At the ML-hybrid DFT (HSE06) level, S on Cl's site in LaBi2O4Cl (P4/mmm) (remark: further charges may be stable) shows an acceptor ionization energy (0/-1) of 1.0 eV.
At the ML-DFT (r2SCAN) level, Zr4MnPd (P4/mcc) shows a bulk resistivity at room temperature of 139 μΩ-cm.
According to ML-r2SCAN+rVV10, amorphous Sn64Ga19As17 oxide (remark: a learned potential made the glass) has an energy of formation from the elements of -1.8 eV atom⁻¹.
At the ML-RPBE level, a (100)-oriented Ba4InSn6Hg10 surface (Ibam) shows an E_ads(Cl) from RPBE of -1.3 eV.
At the ML-hybrid DFT (HSE06) level, CaScAuSe2S (Cmcm) shows a predicted band gap of 1.7 eV.
At the ML-DD-RSH-CAM level, the Ge_As defect in magnesium germanium diarsenide (MgGeAs2) (I-42d) (remark: further charges may be stable) shows a (+1/0) level relative to the valence band maximum of 0.1 eV.
At the ML-r2SCAN+U level, BaCe2NiMo3O14 (C2/m) (at 300 K) shows an isotopically pure lattice thermal conductivity of 1.5 W m-1 K-1.
At the ML-DFT (r2SCAN) level, Sc2AlPt6 (Cmc21) shows a bulk resistivity at room temperature of 29 μΩ-cm.